Ti$_2$TaAl (Imma) was studied in ML-r2SCAN, where its bulk modulus K equals 135 GPa.
Within an ML model of a dielectric-dependent hybrid with spin–orbit coupling, a LaAl$_{0.25}$Lu$_{0.75}$O$_3$/NaTaO$_3$ heterostructure grown on KNb$_{0.5}$Sb$_{0.5}$O$_3$(001) (remark: this method failed a lab check) is found to have a VBO (LaAl$_{0.25}$Lu$_{0.75}$O$_3$ relative to NaTaO$_3$) of 0.59 eV.
Within ML-r²SCAN+rVV10 with HSE06 band edges, a SrTa$_2$O$_6$(001)/VS$_4$(11$\bar{1}$) stack is found to have a VBO (SrTa$_2$O$_6$ relative to VS$_4$) of -2.43 eV.
GaN(10$\bar{1}$0) contacted by ScPd$_3$ was studied in ML-r²SCAN with HSE06 band edges (remark: this method failed a lab check), where its Φ$_{Bn}$ equals 0.88 eV.